Machine-learning estimates, not calculations

surrogate hybrid DFT (HSE06) gives the Na<sub>i</sub>–C<sub>i</sub> center in monoclinic HfO<sub>2</sub> (remark: shallow levels aren't counted) an ε(+/2+) − E<sub>v</sub> of 2.78 eV.

ML-estimated hybrid DFT (HSE06) gives the F<sub>C</sub>–Bi<sub>Si</sub> center in 4H-SiC (remark: shallow levels aren't counted) an ε(0/2+) − E<sub>v</sub> of 1.84 eV.

estimated hybrid DFT (HSE06) gives the Cu<sub>Al</sub>–C<sub>Al</sub> center in theta-Al<sub>2</sub>O<sub>3</sub> (remark: shallow levels aren't counted) an ε(+/2+) − E<sub>v</sub> of 0.27 eV.